formula	space group	theory	optical refractive index
In₃TaTe₇	C222₁, No. 20	ML-DFT-HSE06	3.33
ordered Cs₀.₆Rb₀.₄Ca₂I₃Br₂	C2/m, No. 12	ML-r2SCAN, of the electrons alone, at long wavelengths	1.77
Y₃Sc₄Ag₂BiS₁₃	R-3, No. 148	ML-DFT-HSE06	2.55
Rb₂O	I4₁md, No. 109	ML-DFT-HSE06	1.71
Mg(ClO₂)₂·6H₂O	P4₂/nmc, No. 137	ML-r2SCAN and r2SCAN+rVV10	1.536
ordered Ba₂Zr₀.₂₅Ti₀.₇₅O₄	I4/m, No. 87	ML-DFT-r2SCAN	2.12
SnGe(VO4)2	C2/m	ML-DFT-HSE06	2.12
Sr3SnS4	Pmm2	ML-r2SCAN and r2SCAN+rVV10	2.55